Surrogate-model predictions

Formula  Functional  Work of separation [J/m²]
Sc5Si3 (0001) [P63/mcm]/Hf5Al3N (0001) [P63/mcm] interface  surrogate r2SCAN+rVV10  4.2